Rough figures, taken from calculations and perturbed at random

{"formula": "o-HfO2", "sg": "Pca21", "case": "vacancy of O next to interstitial H", "xc": "approximate HSE06", "energy lowering upon pairing, v_O(-2) + H_i(-1) → v_O–H_i(-3) [eV]": 0.37}
{"formula": "4H-SiC", "case": "complex of F at a C site and a vacancy on the Si site", "xc": "approximate HSE06", "remark": "v_Si can rearrange into a lower defect", "energy gain upon F_C(+1) + v_Si(-3) → F_C–v_Si(-2) [eV]": 4.43}